Estimates for ideal, clean interfaces

formula	theory	remark	work of separation per unit area [J/m^2]
orthorhombic Ru₅Si₃(110) on half-Heusler YNiSb(110)	ML-predicted r2SCAN+rVV10	this method failed a lab check: work of separation	2.8
orthorhombic Ag₃Sn(001) on cubic Sc₃InN(100)	ML-predicted r2SCAN+rVV10	-	2.1